These calculated values have been blurred a little, so none is exact.

Approximate HSE06 predicts the Eb (positive if bound) for neutral pair from neutral constituents for a defect pair of Al at the Si position and the C self-interstitial (Al_{Si}–C_{i}) in 4H-silicon carbide to be 2.35 eV.
Next is a defect pair of C at the S position and P at the S position (C_{S}–P_{S}) in 2H-molybdenum disulfide (P6_3/mmc), where approximate HSE06 puts the Eb (positive if bound) for neutral pair from neutral constituents at about 0.32 eV.
Using approximate HSE06, we find that the Eb (positive if bound) for neutral pair from neutral constituents for a defect pair of Be at the Ga position and the F interstitial (Be_{Ga}–F_{i}) in wurtzite gallium nitride (P6_3mc) (remark: Be_Ga–F_i can rearrange into a lower defect; F_i can rearrange into a lower defect) is about 2.21 eV.
Within approximate HSE06, the Eb (positive if bound) for neutral pair from neutral constituents for a defect pair of substitutional As and the H interstitial (As_{C}–H_{i}) in diamond (carbon) comes to about 2.1 eV.
[approximate HSE06] The Eb (positive if bound) for neutral pair from neutral constituents for Mg on Zr's site next to Ti on Zr's site in monoclinic ZrO2 (P21/c) is about 0.39 eV.
The approximate HSE06 number for the Eb (positive if bound) for neutral pair from neutral constituents of a defect pair of Sc at the Hf position and Y at the Hf position (Sc_{Hf}–Y_{Hf}) in HZO (Pc, an ordered alloy) is 0.41 eV.
Note that the approximate HSE06 Eb (positive if bound) for neutral pair from neutral constituents for a defect pair of B at the Si position and B at the Si position (B_{Si}–B_{Si}) in alpha-quartz silica (P3_221) (remark: the host may rearrange around B_Si–B_Si(0)) is about 2.67 eV.
Estimated Eb (positive if bound) for neutral pair from neutral constituents for a defect pair of In at the Ga position and N at the O position (In_{Ga}–N_{O}) in beta-gallium oxide (approximate HSE06): 0.3 eV.
At the approximate HSE06 level, the Eb (positive if bound) for neutral pair from neutral constituents for Si on Al's site next to interstitial N in wurtzite AlN (P63mc) is 3.88 eV.
The approximate HSE06 value of the Eb (positive if bound) for neutral pair from neutral constituents for Cd on Ga's site next to Cd on Ga's site in zinc-blende GaP (F-43m) is -0.11 eV.
The table lists the approximate HSE06 Eb (positive if bound) for neutral pair from neutral constituents for a defect pair of O at the As position and an Al vacancy (O_{As}–V_{Al}) in cubic aluminum arsenide (remark: v_Al can rearrange into a lower defect) as 3.1 eV.
The approximate HSE06 value of the Eb (positive if bound) for neutral pair from neutral constituents for a defect pair of C at the O position and Hf at the Zr position (C_{O}–Hf_{Zr}) in monoclinic zirconia (P2_1/c) is -0.2 eV.
Here the Eb (positive if bound) for neutral pair from neutral constituents for a defect pair of F at the O position and a Hf vacancy (F_{O}–V_{Hf}) in ferroelectric orthorhombic hafnium oxide (remark: the host may rearrange around F_O–v_Hf(0); F_O–v_Hf can rearrange into a lower defect; v_Hf(0) can rearrange into a lower defect; the host may rearrange around v_Hf(0); v_Hf can rearrange into a lower defect) is given by approximate HSE06 as 5.21 eV.
In the approximate HSE06 description of As on Si's site next to B on C's site in 4H-SiC (P63mc), the Eb (positive if bound) for neutral pair from neutral constituents is about 4.02 eV.
Within the approximate HSE06 approximation, the Eb (positive if bound) for neutral pair from neutral constituents for a defect pair of Al at the Si position and O on the N site (Al_{Si}–O_{N}) in disilicon dinitride oxide (Cmc2_1) takes the value 4.7 eV.
We consider B on C's site next to Ge on C's site in C (Fd-3m), for which the approximate HSE06 Eb (positive if bound) for neutral pair from neutral constituents is about 1.02 eV.
Going by approximate HSE06, the Eb (positive if bound) for neutral pair from neutral constituents for a defect pair of Sn at the Ga position and the H interstitial (Sn_{Ga}–H_{i}) in hexagonal gallium nitride should be 1.6 eV.
For reference, the approximate HSE06 Eb (positive if bound) for neutral pair from neutral constituents for a defect pair of F at the O position and F at the O position (F_{O}–F_{O}) in HZO (Pc, an ordered alloy) is 0.03 eV.
